formula  method  remark  effective work function [eV]
IrNi gate electrode on HfO₂, with 2 interfacial O atoms per nm²  ML-DFT (r2SCAN)  a learned potential made the glass; this method failed a lab check  4.92
IrFe gate electrode on ZrO₂, with 4.5 interfacial O atoms per nm²  ML-DFT (r2SCAN)  a learned potential made the glass; this method failed a lab check  5.00
crystalline MoWC2 on amorphous HfSiO4  ML-DFT (r2SCAN)  a learned potential made the glass; this method failed a lab check  4.53
crystalline PbPt on amorphous SiO2  ML-DFT (r2SCAN)  a learned potential made the glass; this method failed a lab check  3.94
crystalline RhW on amorphous ZrO2  ML-DFT (r2SCAN)  a learned potential made the glass; this method failed a lab check  4.23
SnTa gate electrode on SiO₂  ML-DFT (r2SCAN)  a learned potential made the glass; this method failed a lab check  4.47
Zr gate electrode on Al₂O₃, with 2 interfacial O atoms per nm²  ML-DFT (r2SCAN)  a learned potential made the glass; this method failed a lab check  3.66
Re3La on amorphous ZrO2  ML-DFT (r2SCAN)  a learned potential made the glass; this method failed a lab check  3.58
Al₃W gate electrode on ZrO₂, with 4.5 interfacial O atoms per nm²  ML-DFT (r2SCAN)  a learned potential made the glass; this method failed a lab check  3.68
Hf₃Re gate electrode on SiO₂  ML-DFT (r2SCAN)  a learned potential made the glass; this method failed a lab check  3.61
ZrCd gate electrode on Al₂O₃  ML-DFT (r2SCAN)  a learned potential made the glass; this method failed a lab check  3.75
largely disordered Pd₃Sc gate electrode on HfO₂, with 2 interfacial O atoms per nm²  ML-DFT (r2SCAN)  a learned potential made the glass; this method failed a lab check  4.42
crystalline HfC gate electrode on SiO₂  ML-DFT (r2SCAN)  a learned potential made the glass; this method failed a lab check  4.30
largely disordered Pb₃Zr gate electrode on Al₂O₃, with 7 interfacial O atoms per nm²  ML-DFT (r2SCAN)  a learned potential made the glass; this method failed a lab check  4.67
FeTa gate electrode on HfO₂  ML-DFT (r2SCAN)  a learned potential made the glass; this method failed a lab check  3.80
crystalline Ti₃SiRe₄ gate electrode on HfSiO₄  ML-DFT (r2SCAN)  a learned potential made the glass; this method failed a lab check  4.25